Machine-learning estimates, not calculations

Formula; Theory; Remark; Result
Pm-3m ZrIr3(100) on Pnma Ir3Si4(100); surrogate r2SCAN+rVV10; -; work per unit area to separate the interface into two free surfaces 5.56 J/m2
cubic La2Sn2O7(100) with an orthorhombic CrB4(101) overlayer; surrogate r2SCAN+rVV10; this method failed a lab check: work of separation; work per unit area to separate the interface into two free surfaces 1.68 J/m2
R-3c Ti2O3(11-20) on F-43m ZrCoBi(110); surrogate r2SCAN+rVV10; this method failed a lab check: work of separation; work per unit area to separate the interface into two free surfaces 1.63 J/m2
monoclinic Ta6S(10-1) with a cubic Nb3Au(110) overlayer; surrogate r2SCAN+rVV10; -; work per unit area to separate the interface into two free surfaces 5.03 J/m2
P63/mmc Er(10-10) on P21/c TaON(100); surrogate r2SCAN+rVV10; this method failed a lab check: work of separation; work per unit area to separate the interface into two free surfaces 3.12 J/m2
P4/mbm Nb3B2(110) on I41/a BaAu2O4(112); surrogate r2SCAN+rVV10; this method failed a lab check: work of separation; work per unit area to separate the interface into two free surfaces 6.26 J/m2
tetragonal FePt(001) with a tetragonal Ta2B(001) overlayer; surrogate r2SCAN+rVV10; -; work per unit area to separate the interface into two free surfaces 5.34 J/m2
P63mc GaN(10-10) on R-3c RhF3(01-12); surrogate r2SCAN+rVV10; -; work per unit area to separate the interface into two free surfaces 1.68 J/m2
cubic Sr3SnO(110) with a monoclinic Cu6Sn5(100) overlayer; surrogate r2SCAN+rVV10; -; work per unit area to separate the interface into two free surfaces 1.42 J/m2
orthorhombic Ba3GeO(010) with a hexagonal Nb3Te4(10-10) overlayer; surrogate r2SCAN+rVV10; this method failed a lab check: work of separation; work per unit area to separate the interface into two free surfaces 1.02 J/m2
ZnO(11−20) with a Zn(0001) overlayer; surrogate r2SCAN+rVV10; this method failed a lab check: a work of adhesion's change between two substrates; reversible work per unit area to separate the interface into two free surfaces 1.02 J/m2
P4/mmm TaRu(110) on P63/m Nb3Se4(11-20); surrogate r2SCAN+rVV10; -; work per unit area to separate the interface into two free surfaces 2.19 J/m2
Fm-3m TiN(100) on P-3m1 Pr2O2Se(0001); surrogate r2SCAN+rVV10; this method failed a lab check: work of separation; work per unit area to separate the interface into two free surfaces 1.03 J/m2
rhombohedral KLaTe2(0001) with a hexagonal Ti3SiC2(0001) overlayer; surrogate r2SCAN+rVV10; this method failed a lab check: work of separation; work per unit area to separate the interface into two free surfaces 0.45 J/m2
Pm-3n V3Si(100) on P21/c Pd7Se2(10-1); surrogate r2SCAN+rVV10; -; work per unit area to separate the interface into two free surfaces 4.15 J/m2
cubic Ir2P(110) with a hexagonal Mg(0001) overlayer; surrogate r2SCAN+rVV10; -; work per unit area to separate the interface into two free surfaces 3.11 J/m2
Fm-3m Au(100) on P3121 GeO2(10-10); surrogate r2SCAN+rVV10; this method failed a lab check: work of separation; work per unit area to separate the interface into two free surfaces 1.72 J/m2
cubic Au(100) with a tetragonal V3B2(100) overlayer; surrogate r2SCAN+rVV10; -; work per unit area to separate the interface into two free surfaces 4.04 J/m2
cubic CaTe(100) with a hexagonal Zn(0001) overlayer; surrogate r2SCAN+rVV10; this method failed a lab check: work of separation; work per unit area to separate the interface into two free surfaces 0.54 J/m2
P-3m1 TiSe2(0001) on Fd-3m YNi2(111); surrogate r2SCAN+rVV10; -; work per unit area to separate the interface into two free surfaces 2.36 J/m2
cubic Al(110) with a cubic Ag(110) overlayer; surrogate r2SCAN+rVV10; -; work per unit area to separate the interface into two free surfaces 2.52 J/m2
orthorhombic Cu3Sn(001) with a tetragonal Co2B(110) overlayer; surrogate r2SCAN+rVV10; -; work per unit area to separate the interface into two free surfaces 3.4 J/m2
tetragonal PbClF(001) with a cubic YIr2(100) overlayer; surrogate r2SCAN+rVV10; this method failed a lab check: work of separation; work per unit area to separate the interface into two free surfaces 0.86 J/m2
P-3m1 Pr2O3(0001) on R-3m KDyS2(0001); surrogate r2SCAN+rVV10; -; work per unit area to separate the interface into two free surfaces 0.42 J/m2
Fd-3m PrMg2(110) on P-4m2 InGaSb2(100) [zincblende (110)]; surrogate r2SCAN+rVV10; this method failed a lab check: work of separation; work per unit area to separate the interface into two free surfaces 1.94 J/m2
Immm LiC(011) on P42/mnm ZnF2(100); surrogate r2SCAN+rVV10; -; work per unit area to separate the interface into two free surfaces 0.74 J/m2
tetragonal ZnGa2S4(100) with a cubic LuRh2(100) overlayer; surrogate r2SCAN+rVV10; this method failed a lab check: work of separation; work per unit area to separate the interface into two free surfaces 2.14 J/m2
hexagonal Co(0001) with a tetragonal TiAl3(112) overlayer; surrogate r2SCAN+rVV10; -; work per unit area to separate the interface into two free surfaces 4.01 J/m2
tetragonal TiAl(001) with an orthorhombic HfTe5(010) overlayer; surrogate r2SCAN+rVV10; -; work per unit area to separate the interface into two free surfaces 2.37 J/m2
tetragonal MnF2(100) with a trigonal PtSe2(0001) overlayer; surrogate r2SCAN+rVV10; this method failed a lab check: work of separation; work per unit area to separate the interface into two free surfaces 0.29 J/m2
orthorhombic SrIn2O4(100) with a cubic K(111) overlayer; surrogate r2SCAN+rVV10; this method failed a lab check: work of separation; work per unit area to separate the interface into two free surfaces 1.61 J/m2
Pnma LaScO3(111) on P63/m LaBr3(10-10); surrogate r2SCAN+rVV10; -; work per unit area to separate the interface into two free surfaces 0.5 J/m2